Surrogate-model predictions

When a nearest-neighbor pair of substitutional lutetium on the indium sublattice and potassium in place of one indium atom in CuAu-I ordered InGaAs2 (an ordered alloy) is calculated with estimated HSE06, the energy released by the reaction K_In(-1) + Lu_In(0) → K_In–Lu_In(-1) is 0.04 eV.
When Re on Al moving with a neighbouring V_Al, q = -4 in θ-Al2O3 is calculated with surrogate r2SCAN, the migration barrier is 2.6 eV.